# Approximate values from a learned model for known or invented materials (not simulated directly)

At the ML-r2SCAN+rVV10 level, B$_{6}$O(0001) [R$\bar{3}$m] with a Sb$_{2}$Se$_{3}$(101) [Pnma] overlayer (remark: this method failed a lab check) shows a work of separation W$_{sep}$ of 1.93 J/m^2.
At the ML-r2SCAN+U level, Co2 Fe3 O24 P6 W1 (R3) (remark: without LO-TO splitting) shows a highest phonon wavenumber at q = 0 (without LO–TO splitting) of 1227 cm⁻¹.
According to ML-r2SCAN, Ca8 Rh2 Sr1 (C2/m) has a ΔH$_{f}$ of -0.16 eV per atom.
At the ML-r2SCAN level, As2 Cu1 La2 Mn1 O2 (R3m) shows a ΔH$_{f}$ of -2.04 eV per atom.